amorphous Sn0.83Te0.09Ga0.05Zn0.03O1.945; ML-r²SCAN+rVV10 (remark: a learned potential made the glass); per-atom formation energy -1.71 eV atom⁻¹
amorphous Al0.62Ba0.14Zr0.13Si0.11O1.55; ML-r²SCAN+rVV10 (remark: a learned potential made the glass); per-atom formation energy -3.28 eV atom⁻¹
amorphous Sn0.58Zn0.3Mg0.12O1.58; ML-r²SCAN+rVV10 (remark: a learned potential made the glass); per-atom formation energy -1.83 eV atom⁻¹
amorphous Al0.11Te0.09Se0.8; ML-r²SCAN+rVV10 (remark: a learned potential made the glass); per-atom formation energy -0.12 eV atom⁻¹